Predictions of a model fitted to DFT for possibly hypothetical materials:

At the ML-r2SCAN+rVV10 with HSE06 band edges level, P63/mmc Ti2AlC(0001) on P-43m Cu3TaS4(110) (remark: this method failed a lab check) shows an electron injection barrier of 0.90 eV. According to ML-r2SCAN and r2SCAN+rVV10, Ti₄Ba₅S₁₃ in #139 has an electronic part of the relative permittivity (ε_el) of 10.1. At the ML-r2SCAN+rVV10 level, single-layer TiS₃/As(0001) shows an unrelaxed work of separation W_sep of 0.32 J/m^2. At the ML-r2SCAN+rVV10 level, InHgAsBr in #160 shows a shear modulus G of 9.7 GPa. According to ML-r2SCAN+rVV10 with HSE06 band edges, a C2/m Ni₃Sn₄(100) contact on R-3m YOF(0001), coincidence cell 2 (remark: this method failed a lab check) has an electron injection barrier of 2.59 eV. At the ML-r2SCAN+rVV10 with HSE06 band edges level, Fm-3m SrF₂(110) on a Fm-3m BaO(100) substrate shows a valence band offset ΔE_v (positive if lower in the substrate) of -4.44 eV. According to ML-r2SCAN meta-GGA, Rh₄BiGd₃S₁₄ in #166 has a plasma energy ħω_p of 1.32 eV. According to ML-r2SCAN+rVV10, Co₂YAs₃ in #63 has an enthalpy of formation of -0.59 eV per atom. At the ML-r2SCAN meta-GGA level, ordered Pt₃Ga₀.₅Al₀.₅ in #225 shows an enthalpy of formation of -0.57 eV per atom. According to ML-DFT (PBEsol), Rh₃Y₂Ge₅ in #36 has a bulk resistivity at room temperature of 64 micro-ohm cm. At the ML-r2SCAN meta-GGA level, Nb3Ti on amorphous Al2O3 (remark: a learned potential made the glass; this method failed a lab check) shows a WF_eff of 3.82 eV. At the ML-r2SCAN meta-GGA level, the GaMnNd₃S₇ (10-10) surface in #173 shows a surface energy of 0.75 J/m^2. At the ML-r2SCAN+U level, Y₂CdO₅ in #63 shows a predicted E_gap of 2.04 eV. At the ML-r2SCAN meta-GGA level, the KPIn (11-20) surface in #194 shows a surface energy of 0.45 J/m^2. According to ML-DFT (PBEsol), ZnFeRh₂ in #225 has a bulk resistivity at room temperature of 7.6 micro-ohm cm. According to ML-r2SCAN meta-GGA, TiZnNd₂O₆ in #148 has an electron band mass of 3.7 m0.